Estimates, from a fitted model

# ML-estimated lattice thermal conductivity κ_L [W/(m K)]; ML-estimated bulk modulus B [GPa]; ML-estimated atomic volume Ω [Å³ per atom]; ML-estimated formation enthalpy [eV atom⁻¹]; ML-estimated characteristic Debye temperature [kelvins]
Ce3BeAs5 | 3.00, 80, 22.3, -1.2, 271
BaNdAgTe3 | 1.02, 37, 32.7, -1.4, 173
Ga0.96Si0.04 | 2.22, 62, 18.85, -0.04, 280
YbNi1.56Pd0.39As2 | 3.18, 100, 16.02, -0.8, 250
NbAlAu2 | 3.07, 170, 16.44, -0.34, 178
Ba0.1InCu0.9Te2 | 1.65, 36, 29.8, -0.41, 187
Nb0.86Co0.75Ni0.25Sb | 3.62, 140, 17.72, -0.36, 344
CuIn0.73Al0.27Te2 | 3.67, 46, 28.9, -0.37, 201
AgCuSe2 | 0.95, 48, 21.2, -0.15, 175
ScHgSi | 5.1, 90, 18.99, -0.54, 311
GeNd3SbTe7 (P-3m1) | 0.67, 43, 30.6, -1.1, 193
Ca0.92Fe3.9Ru0.1Sb12.04 | 1.55, 90, 22.4, -0.18, 292
GeSc3SbTe7 | 0.89, 39, 28.9, -0.9, 204
In0.86Co0.14Sb | 2.09, 51, 28.4, -0.14, 201
Fe2.02V0.98Ge | 14.1, 190, 11.76, -0.25, 470
GeAs2S4 | 1.97, 14, 24.7, -0.24, 198
RuGe0.5Sb2Te0.5 | 2.00, 90, 22.9, -0.25, 254
Ca0.6Ba0.4Cu1.75P2 | 2.33, 71, 17.56, -0.67, 325
Pt0.995Rh0.005P2 | 48.5, 240, 15.36, -0.77, 474
GeSO | 6.7, 25, 19.88, -1.2, 300
La0.8455Ce0.0445Fe4Sb12.02 | 1.46, 90, 22.4, -0.22, 311
terbium(III) telluride (Tb2Te3) | 1.60, 54, 30.9, -1.6, 203
In7S10 | 1.84, 61, 23.3, -0.74, 240
EuNiSb | 3.76, 65, 22.7, -0.8, 225